Properties predicted by machine learning for real and hypothetical materials:

1. Ag2ZnSiS4 (I-42m), (111) surface: ML-r2SCAN ionization energy 5.79 eV
2. MgAg2Hg3Te2Cl4 (Pbam), (041) surface: ML-r²SCAN+rVV10 ionization energy 5.76 eV
3. LiTaSiO5(11-1) slab (P2_1/c): ML-r2SCAN ionization energy 6.98 eV
4. AsP2 (Cmc21), (100) surface: ML-r²SCAN+rVV10 ionization energy 5.31 eV